Surrogate-model predictions

Q: What does surrogate r2SCAN+rVV10 give for P63/mmc ScTe(10-11) on Pm-3m RuAl(100)?
A: The work of separation is 4.5 J/m².

Q: What does surrogate r2SCAN+rVV10 give for tetragonal SrGa4(103) on top of rock-salt ThGe(100)?
A: The work of separation is 1.5 J/m².

Task: estimate the surrogate r2SCAN+rVV10 result for cubic Ta3Al2C(110) on top of cubic V3Sb(110).
Answer: work of separation 5.6 J/m²

Q: What does surrogate r2SCAN+rVV10 give for monoclinic SrBi2O4(100) on top of cubic magnesium sulfide (100)?
A: The work of separation is 0.4 J/m².

Q: What does surrogate r2SCAN+rVV10 give for tetragonal molybdenum disilicide (001) on top of rhombohedral nickel subsulfide (01-12)?
A: The work of separation is 3.2 J/m².

Task: estimate the surrogate r2SCAN+rVV10 result for hexagonal YCu5(10-10) on top of trigonal hafnium disulfide (0001) (remark: this method failed a lab check: work of separation).
Answer: work of separation 1.5 J/m²

Q: What does surrogate r2SCAN+rVV10 give for I41/amd WB(001) on Pnma PbBr2(101) (remark: this method failed a lab check: work of separation)?
A: The work of separation is 0.6 J/m².

Q: What does surrogate r2SCAN+rVV10 give for gold(001) deposited on rock salt-structured zirconium carbide (001) (remark: this method has passed no lab check, and failed one on pairs that react)?
A: The work of separation is 2.1 J/m².

Q: What does surrogate r2SCAN+rVV10 give for Fm-3m Cu(100) on P-6m2 WC(10-11)?
A: The work of separation is 3.5 J/m².

Task: estimate the surrogate r2SCAN+rVV10 result for MgCu2-type YNi2(111) on top of trigonal V6C5(0001).
Answer: work of separation 4.2 J/m²

Task: estimate the surrogate r2SCAN+rVV10 result for body-centered cubic tungsten(100) on top of orthorhombic SrSi6N8(100) (remark: this method failed a lab check: work of separation).
Answer: work of separation 3.6 J/m²

Q: What does surrogate r2SCAN+rVV10 give for cubic barium magnesium tungstate (100) on top of cubic zinc gallate (100)?
A: The work of separation is 2 J/m².

Task: estimate the surrogate r2SCAN+rVV10 result for tetragonal tantalum arsenide (101) on top of orthorhombic Ti6Ge5(011).
Answer: work of separation 3 J/m²

Q: What does surrogate r2SCAN+rVV10 give for B2 LiTl(100) on top of cubic platinum diphosphide (110) (remark: this method failed a lab check: work of separation)?
A: The work of separation is 1.9 J/m².

Q: What does surrogate r2SCAN+rVV10 give for tetragonal HgCdTe2(001) [zincblende (100)] on top of tetragonal boron phosphate (100)?
A: The work of separation is 0.2 J/m².

Q: What does surrogate r2SCAN+rVV10 give for tetragonal titanium diantimonide (110) on top of rhombohedral molybdenum disulfide (0001) (remark: this method failed a lab check: work of separation)?
A: The work of separation is 0.4 J/m².

Q: What does surrogate r2SCAN+rVV10 give for CrSi2-type niobium digermanide (10-11) on top of hexagonal cobalt(10-10)?
A: The work of separation is 3.4 J/m².

Task: estimate the surrogate r2SCAN+rVV10 result for I4/mmm MoSi2(001) on Pm-3m TmAu(110).
Answer: work of separation 3 J/m²

Task: estimate the surrogate r2SCAN+rVV10 result for antifluorite potassium telluride (111) on top of rhombohedral copper aluminum oxide (01-12).
Answer: work of separation 0.3 J/m²

Task: estimate the surrogate r2SCAN+rVV10 result for CuAu(101) deposited on Fe2P-structured palladium silicide (11−21) (remark: this method has passed no lab check, and failed one on pairs that react).
Answer: work of separation 2.7 J/m²

Task: estimate the surrogate r2SCAN+rVV10 result for Fe2P-type palladium silicide (0001) on top of cubic ScPt3(111).
Answer: work of separation 3.3 J/m²

Task: estimate the surrogate r2SCAN+rVV10 result for cubic LaMg2(111) on top of monoclinic strontium dialuminate (100) (remark: this method failed a lab check: work of separation).
Answer: work of separation 1.2 J/m²

Q: What does surrogate r2SCAN+rVV10 give for tetragonal K2MgH4(001) on top of cubic barium selenide (100)?
A: The work of separation is 0.3 J/m².

Task: estimate the surrogate r2SCAN+rVV10 result for monoclinic molybdenum dioxide (100) on top of cubic Laves phase MgCu2(111).
Answer: work of separation 2 J/m²

Task: estimate the surrogate r2SCAN+rVV10 result for hexagonal vanadium aluminum carbide (0001) on top of cubic yttrium hexaboride (111).
Answer: work of separation 4.4 J/m²

Task: estimate the surrogate r2SCAN+rVV10 result for hexagonal zirconium(0001) on top of orthorhombic scandium monogermanide (001).
Answer: work of separation 2.7 J/m²

Q: What does surrogate r2SCAN+rVV10 give for rhombohedral uranyl fluoride (0001) on top of trigonal hafnium disulfide (0001)?
A: The work of separation is 0.2 J/m².

Task: estimate the surrogate r2SCAN+rVV10 result for FeB-type zirconium monogermanide (010) on top of cubic HoTl(100).
Answer: work of separation 2.7 J/m²

Q: What does surrogate r2SCAN+rVV10 give for cubic YPd3(110) on top of tetragonal tin dioxide (100) (remark: this method failed a lab check: work of separation)?
A: The work of separation is 2.5 J/m².

Task: estimate the surrogate r2SCAN+rVV10 result for γ-Ni(100) on top of tetragonal Ta2Se(001).
Answer: work of separation 1.7 J/m²

Task: estimate the surrogate r2SCAN+rVV10 result for L12-ordered CuAu3(111) on top of monoclinic ScAl3N4(010) [wurtzite (11-20)] (remark: this method failed a lab check: work of separation).
Answer: work of separation 1.6 J/m²

Task: estimate the surrogate r2SCAN+rVV10 result for orthorhombic strontium pyroniobate (010) on top of rhombohedral sodium bifluoride (01-12).
Answer: work of separation 0.5 J/m²